Surrogate-model predictions

Crystal & System & Method & Migration barrier [eV] \\
\hline
4H-SiC & Cd(i)(+2) & estimated r2SCAN & 1.49 \\